Neither calculated nor measured, every value below is a machine-learned model's estimate of what the named method would find. Some random noise has been added.

For the work of separation (relaxed separated slabs minus the joined interface, per unit area, with the impurity on its preferred side) for the Rh(111)/Ga2O3(010) (β-gallia structure) interface with O at a dose of 8.7e14 cm^-2 (remark: not checked against measurements), the ML-estimated r2SCAN value is 0.5 J/m².
For the pair binding energy (neutral charge states, negative if unbound) of the nearest-neighbour pair of an extra Fe atom between lattice sites and the C_Zr substitutional defect in zircon, ZrSiO4, ML-estimated HSE06 yields about 3.7 eV.
ML-estimated HSE06 | an interstitial Mo atom immediately neighbouring an extra O atom between lattice sites in β-Ga2O3 | pair binding strength (energy by which the neutral pair lies below its separate neutral constituents) | 4.2 eV
ML-estimated r2SCAN | Mg on a host lattice site at the Si(001) face beneath a layer of NbGe2 (CrSi2 type) (remark: an idealized interface) | minimum segregation energy (interface minus semiconductor interior, at the most favourable site) | -2.8 eV
The ML-estimated HSE06 prediction for the binding energy (neutral pair relative to its separate neutral parts, positive if bound) of the nearest-neighbour configuration of interstitial Mo and Au substituting for W in WSe2 (P63/mmc) is 4.9 eV.
ML-estimated HSE06 binding energy (cost of moving the two defects far apart, all species neutral) for Y at a site normally held by Si and S on the Si sublattice side by side in SiGe, ordered as zinc blende (the real alloy is random): 1.0 eV.
What does ML-estimated HSE06 give for the pair binding strength (energy by which the neutral pair lies below its separate neutral constituents) of CdTe (F-43m) containing Cl occupying one Te site and Li on the Cd sublattice as nearest neighbours? about 1.5 eV.
ML-estimated r2SCAN | interstitial Pd at the plane of contact between Ti2Ga3 (relaxed from COD 1522704) and Si(111) (remark: an idealized interface) | interfacial dopant segregation energy | about -2.5 eV
If ML-estimated HSE06 is used for a single Li adatom directly beside one Na atom adsorbed on the sheet in monolayer WS2, the resulting neutral-pair binding energy (positive when the pair is more stable than its separate neutral parts) is 1.15 eV.
For a single Pd interstitial as a nearest neighbour of As occupying one O site in BeO (P63mc), the pair stabilization energy (energy saved by combining two neutral defects into a neutral complex) at the ML-estimated HSE06 level of theory is 6.7 eV.
The ML-estimated HSE06 functional places the binding energy for an interstitial F atom and the Fe_Ge substitutional defect in adjacent positions in the SiGe (F-43m) lattice (remark: all defects neutral) at 1.1 eV.
Within ML-estimated HSE06, the pairwise binding energy for the Ta-on-Si substitution directly beside one Ga atom in place of a host Si atom in silicon (remark: all defects neutral) comes to 0.74 eV.
ML-estimated HSE06 | the first-neighbour pair formed by Nb occupying one Zr site and Hf substituting for Si in zircon, ZrSiO4 | defect binding energy (pair and separate parts all uncharged, positive means bound) | 0.7 eV
